Estimated by a model fitted to DFT

With ML-estimated HSE06, we obtain for the nearest-neighbour pair of one Si atom in place of a host Al atom and an extra Co atom between lattice sites in wurtzite AlN [P63mc] (remark: shallow levels aren't counted) a E(+3/+2) − E_VBM of 1 eV. With surrogate HSE06, we obtain for an interstitial Mn atom and Zn occupying one La site side by side in A-type La2O3 (remark: shallow levels aren't counted) a thermodynamic 0/-1 level above the valence band of 3.79 eV. Calculations on As on the In site next to Ga substituting for O in bixbyite In2O3 [Ia-3] with ML-predicted HSE06 (remark: shallow levels aren't counted) yield a +1/0 level relative to the VBM of 2.5 eV. Calculations on a nearest-neighbor pair of a Sc atom occupying a Hf site and P replacing a Hf atom in monoclinic HfO2 [P21/c] with surrogate HSE06 (remark: shallow levels aren't counted) yield a (+2/+1) level measured from the valence band maximum of 0.31 eV. Calculations on N substituting for O next to a Li_i interstitial in orthorhombic Si2N2O with ML-HSE06 (remark: shallow levels aren't counted) yield a +1/0 charge-state transition energy above the VBM of 0.97 eV. With surrogate HSE06, we obtain for a complex of a substitutional ruthenium impurity and the vanadium interstitial in cubic diamond (carbon) (remark: shallow levels aren't counted) a (+4/+3) level relative to the valence band maximum of 0.43 eV. With estimated HSE06, we obtain for Sn substituting for B as a nearest neighbour of the Li interstitial in bulk hexagonal BN (remark: shallow levels aren't counted) a -1/-2 thermodynamic level (from VBM) of 5.41 eV. Calculations on Hf substituting for Si and Y occupying one Si site side by side in zircon, ZrSiO4 with ML-HSE06 (remark: shallow levels aren't counted) yield a thermodynamic +1/0 level above the valence band of 0.67 eV.